Surrogate-model predictions

| Formula | Method | Ideal work of separation [J/m²] |
|---|---|---|
| I4/mmm VNi3(112)/Pm-3m Ti3AlN(100) | surrogate r²SCAN+rVV10 | 4.05 |